{"formula": "AuHfFeS3", "sg": "Cmcm", "xc": "ML-r²SCAN", "shear modulus [GPa]": 27.4}
{"formula": "InxGa1−xSb (x = 0.5)–InxAl1−xSb (x = 0.5) heterointerface, coherently strained to (001)-oriented Hg0.625Mg0.375Te", "xc": "ML-HSE06+SOC", "remark": "this method failed a lab check", "hole barrier from the first layer into the second [eV]": 0.24}
{"formula": "film of P21/m PbTi3O7(001) on P-4m2 Ga2AsP(001) [zincblende (100)]", "xc": "ML-r2SCAN+rVV10 with HSE06 band edges", "valence offset (film less substrate) [eV]": -2.10}
{"formula": "YRuHg", "sg": "P-6m2", "xc": "ML-r²SCAN", "plasma frequency [eV]": 4.00}
{"formula": "HfRhPtIn", "sg": "I-4m2", "xc": "ML-r²SCAN", "bulk modulus [GPa]": 192}
{"formula": "Mn5Ga2Sn(001) slab", "sg": "Cmcm", "xc": "ML-r²SCAN", "surface energy [J/m2]": 1.12}
{"formula": "CuSe2 on CdSe(10-10)", "xc": "ML-r²SCAN", "interface energy [J/m²]": 0.41}
{"formula": "CdS1−xSex (x = 0.875)–Hg0.1875Mg0.8125S0.4375Te0.5625 heterointerface, coherently strained to (001)-oriented GaSb", "xc": "ML-HSE06+SOC", "remark": "this method failed a lab check", "electron barrier from the first layer into the second [eV]": 0.81}
{"formula": "Gd3GeB(110) slab", "sg": "Pm-3m", "xc": "ML-r²SCAN", "work function [eV]": 2.45}
{"formula": "film of R-3m GST124(0001) on P2/c indium tantalate (010)", "xc": "ML-r2SCAN+rVV10 with HSE06 band edges", "valence offset (film less substrate) [eV]": 2.86}
{"formula": "La2MnCo3", "sg": "Cmcm", "xc": "ML-r²SCAN", "plasma frequency [eV]": 2.01}
{"formula": "AgCd2AlS4", "sg": "I-4", "xc": "ML-HSE", "predicted band gap [eV]": 2.41}